# Output of a DFT surrogate for real and hypothetical materials (not first-principles results)

We ran ML-r2SCAN+rVV10 on orthorhombic MgZr3P4 (No. 69) and found that its shear modulus is 78 GPa.
We ran ML-r2SCAN+rVV10 on monoclinic Ba2GaO3 (No. 7) and found that its energy of formation is -2.56 eV per atom.
We ran ML-DFT (r2SCAN) on Ba3Au4Al2 (C2/m) and found that its predicted band gap is 0.00 eV.
We ran ML-DFT (r2SCAN) on the (011) surface of CoV2O5 (Cmcm) and found that its ionization potential is 5.17 eV.
When Ag with Bi in solid solution (850 K) is calculated with ML-DFT (r2SCAN), the free energy of segregation to grain boundaries is -0.30 eV.
When glassy Ge20As26Se54 is calculated with ML-DFT (r2SCAN) (remark: a learned potential made the glass), the static dielectric constant is 10.4.
When an Os(0001) coating on paratellurite-type TeO2(101) is calculated with ML-r2SCAN+rVV10 with HSE06 band edges, the electron barrier is 1.97 eV.
We ran ML-DFT (r2SCAN) on tetragonal CrNi5Zn4 (No. 107) and found that its bulk modulus is 165 GPa.
When hexagonal Ba4Ta2O9(10-10) covered by orthorhombic RuSb2(110) is calculated with ML-r2SCAN+rVV10 with HSE06 band edges, the valence offset (film less substrate) is 1.90 eV.
When a (100)-oriented surface of monoclinic Pd3K2S2 (No. 12) is calculated with ML-RPBE, the adsorption energy of H by RPBE is 0.12 eV.
We ran ML-DFT (r2SCAN) on Pt3InSn5 (C2/c) and found that its energy of formation is -0.47 eV per atom.
When monolayer ZrNCl on Ag(100) is calculated with ML-r2SCAN+rVV10 with HSE06 band edges (remark: this method failed a lab check), the electron barrier is 0.11 eV.
When a (110)-oriented surface of cubic Cu(CH3)Cl (No. 199) is calculated with ML-r2SCAN+rVV10, the ionization potential is 5.97 eV.
When V3Pd on ZnS(001) is calculated with ML-DFT (r2SCAN), the interface energy is 0.66 J/m².
We ran ML-r2SCAN+U+rVV10 on tetragonal In2CuMnO6 (No. 129) and found that its hole mass is 2.09 m_e.
We ran ML-r2SCAN+rVV10 on triclinic TlRh(SO4)2 (No. 2) and found that its bulk modulus is 44.6 GPa.
We ran an ML model of a learned potential on amorphous S33Sb28Se39 and found that its density is 4.39 g/cm³.
We ran ML-r2SCAN+rVV10 on Ba2GeS4 (Pnma) (at 300 K) and found that its isotopically pure lattice thermal conductivity is 0.50 W/(m K).
When Ra migration by the vacancy mechanism in RaGe (Cmcm) (path: the easiest) is calculated with ML-r2SCAN on a learned potential's paths, the migration barrier is 0.73 eV.
We ran ML-DFT (r2SCAN) on tetragonal BeGeSe2Br2 (No. 122) (temperature: 300) and found that its mean lattice thermal conductivity with one isotope of each element at 300 K by the Boltzmann equation in r2SCAN is 1.04 W/(m K).
When the point defect Ge_Te in monoclinic SrYAgTe3 (No. 11) (in the growth limit that most favours this defect) is calculated with ML-r2SCAN+rVV10 with HSE06 band edges (remark: further charges may be stable), the formation energy with Fermi level in mid gap is 2.54 eV.
We ran ML-r2SCAN+rVV10 on a Co(0001) coating on B-terminated aluminium diboride-type ScB2(11−21) (remark: this method failed a lab check) and found that its work of separation is 4.46 J/m².
When a neutral Cu vacancy in Tl2CuTaTe4 (Fddd) (Cu-rich) is calculated with ML-r2SCAN+rVV10, the defect formation energy is 0.88 eV.
We ran ML-DFT (r2SCAN) on NaRhPtSi (Cmcm) and found that its predicted band gap is 0.00 eV.
We ran ML-r2SCAN with HSE06's shift on glassy (ZrO2)0.889(Y2O3)0.111 (remark: a learned potential made the glass; this method failed a lab check) and found that its predicted Tauc gap is 5.14 eV.
We ran ML-DFT (r2SCAN) on rhombohedral Sc3ThC2 (No. 166) and found that its bulk modulus is 81 GPa.
We ran ML-DFT (r2SCAN) on trigonal RbIrCdH6 (No. 149) and found that its energy of formation is -0.22 eV per atom.
We ran ML-r2SCAN+U on rhombohedral AlCr6Rh3O24 (No. 146) and found that its bulk modulus is 36.4 GPa.
We ran ML-r2SCAN with HSE06 band edges on Ga on N's site in Lu2Si3O3N4 (P-421m) (remark: further charges may be stable) and found that its transition level above valence band (+1/0) is 2.41 eV.
When glassy (SiO2)0.43(SrO)0.34(MgO)0.23 is calculated with ML-DFT (r2SCAN) (remark: a learned potential made the glass), the predicted gap with tail states is 4.23 eV.
We ran ML-HSE06 + SOC on the junction between AlP and Zn0.1875Mg0.8125Se, coherently strained to (001)-oriented InP (remark: this method failed a lab check) and found that its hole barrier from the first layer into the second is 1.03 eV.
When tetragonal Ag4Zn7Sc4GeTe16 (No. 82) is calculated with ML-HSEsol, the predicted band gap is 1.20 eV.